# Machine-learning estimates for real and hypothetical materials (not simulated directly)

Compound	Symmetry	Functional	Elastic anisotropy (universal index)
LaAu2Cu	#166	ML-r²SCAN	0.67